cubic VN(100)/Cu3Au-type NbIr₃(100) junction, coincidence cell 2 by ML-r²SCAN+rVV10 (remark: this method failed a lab check) => work of separation 3.41 J/m²